Rough figures, taken from calculations and perturbed at random

Calculations on a Ge–Sn defect pair (Ge_C–Sn_C) in diamond (carbon) with approximate HSE (remark: Ge_C–Sn_C(+1) may not be converged; Ge_C–Sn_C(0) may not be converged) yield a transition level above valence band (+1/0) of 1.34 eV.

With approximate HSE, we obtain for N on Se's site next to a vacancy of W in 2H-WSe2 (P63/mmc) a transition level above valence band (-1/-2) of 1.07 eV.

Calculations on a N–N defect pair (N_O–N_O) in IGZO (InGaZnO4) (P2/m) (an ordered alloy) with approximate HSE (remark: N_O–N_O(+3) may not be converged) yield a transition level above valence band (+3/+2) of 1.93 eV.

Calculations on a P–P defect pair (P_Si–P_Si) in beta-silicon nitride with approximate HSE yield a transition level above valence band (+2/0) of 3.28 eV.

With approximate HSE, we obtain for a N–Sr defect pair (N_O–Sr_La) in rhombohedral LAO (R-3c) (remark: N_O–Sr_La(+5) may not be converged) a transition level above valence band (+5/+3) of 0.2 eV.

Calculations on a S–N defect pair (S_N–N_i) in wurtzite aluminum nitride (P63mc) with approximate HSE (remark: the host may rearrange around S_N–N_i(+2)) yield a transition level above valence band (+2/+1) of 1.23 eV.

Calculations on a F–N defect pair (F_O–N_O) in rutile tin dioxide (P42/mnm) with approximate HSE (remark: F_O–N_O(+5) may not be converged; the host may rearrange around F_O–N_O(+5)) yield a transition level above valence band (+5/+1) of 0.69 eV.

Calculations on a native O interstitial (O_i) in bixbyite indium(III) oxide (Ia-3) with approximate HSE yield a transition level above valence band (+2/+1) of 1.22 eV.

With approximate HSE, we obtain for a Mg–P defect pair (Mg_Si–P_C) in 4H-silicon carbide a transition level above valence band (+1/0) of 0.02 eV.

Calculations on a vacancy–vacancy defect pair (V_O–V_O) in θ-aluminum oxide with approximate HSE (remark: at or just beyond a band edge in HSE06) yield a transition level above valence band (-1/-2) of 6.6 eV.

With approximate HSE, we obtain for a La–Mg defect pair (La_Zr–Mg_Zr) in monoclinic zirconium dioxide (remark: the host may rearrange around La_Zr–Mg_Zr(0); the host may rearrange around La_Zr–Mg_Zr(-1)) a transition level above valence band (0/-1) of 0.61 eV.

With approximate HSE, we obtain for an In–Ta defect pair (In_Hf–Ta_Hf) in monoclinic hafnia (P21/c) a transition level above valence band (+1/0) of 0.56 eV.